Output of a DFT surrogate for known or invented materials (not simulated directly):

[ML-r2SCAN meta-GGA] amorphous 69.3TiO2-13.6Sc2O3-17SiO2 (mol%) (remark: a learned potential made the glass): estimated E_gap (incl. tail states) = 3.0 eV
[ML-HSE06 hybrid DFT] amorphous 93.6SiO2-5.3La2O3-1.1Y2O3 (mol%) (remark: a learned potential made the glass): estimated E_gap (incl. tail states) = 6.0 eV
[ML-HSE06 hybrid DFT] amorphous 77.3SiO2-11.7La2O3-11Sc2O3 (mol%) (remark: a learned potential made the glass): estimated E_gap (incl. tail states) = 5.8 eV
[ML-r2SCAN meta-GGA] amorphous 43.4La2O3-33Al2O3-12.3Y2O3-11.3SiO2 (mol%) (remark: a learned potential made the glass): estimated E_gap (incl. tail states) = 4.1 eV
[ML-r2SCAN meta-GGA] a-Sc0.63Si0.37O1.376N0.206 (remark: a learned potential made the glass): estimated E_gap (incl. tail states) = 3.5 eV
[ML-HSE06 hybrid DFT] amorphous 56.1SiO2-26.6Al2O3-17.3La2O3 (mol%) (remark: a learned potential made the glass): estimated E_gap (incl. tail states) = 5.6 eV
[ML-HSE06 hybrid DFT] amorphous 86SiO2-14MgO (mol%) (remark: a learned potential made the glass): estimated E_gap (incl. tail states) = 5.8 eV
[ML-HSE06 hybrid DFT] amorphous Si0.5Ta0.3Mg0.2OxNy (N/(N+O) = 0.32) (remark: a learned potential made the glass): estimated E_gap (incl. tail states) = 3.6 eV
[ML-r2SCAN meta-GGA] a-Si0.54Al0.46O1.244N0.351 (remark: a learned potential made the glass): estimated E_gap (incl. tail states) = 3.7 eV
[ML-HSE06 hybrid DFT] amorphous Ge12Sb15Te43S30 (remark: a learned potential made the glass): estimated band gap Eg excluding band-tail states = 1.6 eV
[ML-HSE06 hybrid DFT] amorphous Sb37Se46S17 (remark: a learned potential made the glass): estimated band gap Eg excluding band-tail states = 1.7 eV
[ML-r2SCAN meta-GGA] amorphous Si85Ta9Ni6 oxynitride with 17% N (remark: a learned potential made the glass): estimated E_gap (incl. tail states) = 2.8 eV
[ML-HSE06 hybrid DFT] a-Ge0.47Ta0.27Al0.26O1.29N0.477 (remark: a learned potential made the glass): estimated E_gap (incl. tail states) = 3.6 eV
[ML-r2SCAN meta-GGA] amorphous Se89Ti11 oxide (remark: a learned potential made the glass): estimated E_gap (incl. tail states) = 2.8 eV
[ML-r2SCAN meta-GGA] amorphous Si82Sr18 oxide (remark: a learned potential made the glass): estimated E_gap (incl. tail states) = 4.4 eV
[ML-HSE06 hybrid DFT] amorphous Si50Ga3S30Se17 (remark: a learned potential made the glass): estimated band gap Eg excluding band-tail states = 2.5 eV